ML-DFT-r2SCAN gives Ca2LaY3Zr2Se12 (space group P-1) an optical dielectric constant calculated with r2SCAN of 7.2.
ML-DFT-r2SCAN predicts that BaAg2Al3 (space group C2/m) has an intraband plasma frequency of 3.8 eV.
ML-r2SCAN+rVV10 gives a-In2O3–Nb2O5–ZnO–Al2O3 (75 mol% In2O3, 15.4 mol% Nb2O5, 7.7 mol% ZnO, 1.9 mol% Al2O3) (remark: a learned potential made the glass) a modulus of elasticity of 103 GPa.
ML-r2SCAN with hybrid band edges predicts that a-Si0.8Y0.2O1.9 on a monolayer WS2 substrate (remark: a learned potential made the glass; this method failed a lab check) has a conduction-band offset ΔE_c (Si0.8Y0.2O1.9 relative to WS2) of 2.5 eV.